Machine-learning estimates, not calculations

With ML-estimated r2SCAN+rVV10, we obtain for tetragonal NbAs (001) on top of hexagonal CdS (11-20) (remark: this method failed a lab check: work of separation) an interface separation energy of 2.3 J/m².
Calculations on cubic DyH2 (110) on top of cubic Ag2MoO4 (110) with ML-estimated r2SCAN+rVV10 (remark: this method failed a lab check: work of separation) yield an interface separation energy of 2.6 J/m².
With ML-estimated r2SCAN+rVV10, we obtain for cubic TbZn (110) on top of triclinic HfZrO4 (001) [baddeleyite (001)] (remark: this method failed a lab check: work of separation) an interface separation energy of 2.1 J/m².
With ML-estimated r2SCAN+rVV10, we obtain for HfO2 (100) [Pca2_1] on top of hexagonal MoTe2 (0001) an interface separation energy of 0.3 J/m².
Calculations on orthorhombic ZrPtGe (001) on top of tetragonal CuAu (001) with ML-estimated r2SCAN+rVV10 yield an interface separation energy of 3.5 J/m².
Calculations on Im-3m Li(110) on Cmmm BiTi8O7(010) with ML-estimated r2SCAN+rVV10 yield an interface separation energy of 1.6 J/m².
With ML-estimated r2SCAN+rVV10, we obtain for P-62m Pd2Ge(10-10) on Fm-3m NaI(110) (remark: this method failed a lab check: work of separation) an interface separation energy of 0.8 J/m².
Calculations on P4/mmm CoPt(001) on R-3m Bi(0001) with ML-estimated r2SCAN+rVV10 yield an interface separation energy of 2.2 J/m².
With ML-estimated r2SCAN+rVV10, we obtain for Pnma MoO3(100) on F-43m BN(110) an interface separation energy of 0.9 J/m².
Calculations on Fm-3m TiC(100) on Pmmn TaNi3(010) with ML-estimated r2SCAN+rVV10 yield an interface separation energy of 4.6 J/m².
With ML-estimated r2SCAN+rVV10, we obtain for RuAl(110) on YVO4(110) (zircon structure) (remark: this method failed a lab check: a work of adhesion's change between two substrates) a work of interfacial separation per unit area of 1.1 J/m².
With ML-estimated r2SCAN+rVV10, we obtain for Fm-3m Na2O(111) on I4/mcm TlInSe2(110) an interface separation energy of 0.4 J/m².
With ML-estimated r2SCAN+rVV10, we obtain for hexagonal Co (10-10) on top of hexagonal ZrB2 (11-20) an interface separation energy of 3.7 J/m².
Calculations on monoclinic Sc2Si2O7 (010) on top of cubic CdTe (110) with ML-estimated r2SCAN+rVV10 yield an interface separation energy of 0.6 J/m².
Calculations on cubic YbIn (100) on top of rhombohedral SrCN2 (01-12) with ML-estimated r2SCAN+rVV10 (remark: this method failed a lab check: work of separation) yield an interface separation energy of 0.8 J/m².
Calculations on tetragonal MnPd (101) on top of cubic ScPd3 (100) with ML-estimated r2SCAN+rVV10 yield an interface separation energy of 3.2 J/m².
With ML-estimated r2SCAN+rVV10, we obtain for tetragonal In (110) on top of orthorhombic RuGa2 (001) (remark: this method failed a lab check: work of separation) an interface separation energy of 2 J/m².
Calculations on cubic Fe3Al (100) on top of orthorhombic NiB (110) with ML-estimated r2SCAN+rVV10 yield an interface separation energy of 4.6 J/m².
Calculations on cubic CoSi (100) on top of cubic TbMg (100) with ML-estimated r2SCAN+rVV10 yield an interface separation energy of 3.2 J/m².
Calculations on Ibam V6Si5(110) on P63/mmc Sr(0001) with ML-estimated r2SCAN+rVV10 yield an interface separation energy of 2.1 J/m².
With ML-estimated r2SCAN+rVV10, we obtain for orthorhombic Ru2Si (010) on top of cubic SrSe (100) (remark: this method failed a lab check: work of separation) an interface separation energy of 1.2 J/m².
Calculations on cubic HfRu (100) on top of hexagonal TiSe (10-10) with ML-estimated r2SCAN+rVV10 yield an interface separation energy of 2.8 J/m².
With ML-estimated r2SCAN+rVV10, we obtain for hexagonal Zn (0001) on top of trigonal SrZn2As2 (10-11) (remark: this method failed a lab check: work of separation) an interface separation energy of 0.8 J/m².
With ML-estimated r2SCAN+rVV10, we obtain for Ba(110) on BaF2(111) (fluorite structure) (remark: this method failed a lab check: a work of adhesion's change between two substrates) a work of interfacial separation per unit area of 0.4 J/m².